Estimated by a model fitted to DFT

crystal, case, method, Fermi-level-dependent binding energy at the valence band's top [eV]
corundum (Al2O3), Fe on Al's site next to Ga on Al's site, surrogate HSE06, -0.18